Machine-learning estimates, not calculations

formula, symmetry, system, method, binding energy with pair and constituents neutral [eV]
monoclinic HfO2, P21/c, substitutional O on the Hf site directly beside Nb substituting for Hf, estimated HSE06, 1.18